At the ML-r2SCAN level, Gd3VBiSeO7 (space group No. 148) (remark: without LO-TO splitting) shows a top zone-centre optical mode of 651 cm^-1. According to ML-r2SCAN, NaMnSeS (space group P-1) (remark: without LO-TO splitting) has a top zone-centre optical mode of 324 cm^-1. At the ML-r2SCAN level, La2NCl2F (space group No. 72) (remark: without LO-TO splitting) shows a top zone-centre optical mode of 565 cm^-1. At the ML-r2SCAN+rVV10 level, K2MgSnW9S21 (space group Imm2) (remark: without LO-TO splitting) shows a top zone-centre optical mode of 456 cm^-1. At the ML-HSE06 level, Dy2CrO6 (space group Pm) (remark: without LO-TO splitting) shows a top zone-centre optical mode of 994 cm^-1. At the ML-r2SCAN+rVV10 level, CaAg2S2 (space group No. 141) (remark: without LO-TO splitting) shows a top zone-centre optical mode of 339 cm^-1. At the ML-r2SCAN+rVV10 level, OsCl2F2 (space group No. 65) (remark: without LO-TO splitting) shows a top zone-centre optical mode of 572 cm^-1. According to ML-r2SCAN+rVV10, AgRuO(PO4) (space group Pnna) (remark: without LO-TO splitting) has a top zone-centre optical mode of 1075 cm^-1. At the ML-r2SCAN level, Ge4OF6 (space group No. 19) (remark: without LO-TO splitting) shows a top zone-centre optical mode of 703 cm^-1. According to ML-r2SCAN, CaCo2Mn4O12 (space group P1) (remark: without LO-TO splitting) has a top zone-centre optical mode of 673 cm^-1. At the ML-r2SCAN+rVV10 level, Ca(XeF2)2(SbF6)2 (space group Pbam) (remark: without LO-TO splitting) shows a top zone-centre optical mode of 703 cm^-1. According to ML-r2SCAN, C4H10O6Zn (space group No. 15) (remark: without LO-TO splitting) has a top zone-centre optical mode of 3317 cm^-1.